Estimates for ideal, clean interfaces

R-3 MgPdF6(01-12) on Pnma GdAlO3(001) by surrogate r2SCAN+rVV10 => work of separation 2.94 J/m2
YMg(110)/LiF(100) by surrogate r2SCAN+rVV10 (remark: this method failed a lab check: work of separation) => work of separation 0.41 J/m2